{"compound": "Ca5Ge3/6H-SiC(000-1) metal-semiconductor junction", "method": "ML-r²SCAN with HSE06 band edges", "remark": "this method failed a lab check", "n-type Schottky barrier [eV]": 2.26}